Surrogate-model predictions

{"compound": "hafnium oxide", "space_group": "Pca21, No. 29", "system": "oxygen interstitial complexed with the vanadium interstitial", "method": "ML-predicted HSE06 hybrid DFT", "remark": "shallow levels aren't counted", "(3-/4-) charge transition level above the VBM [eV]": 5.64}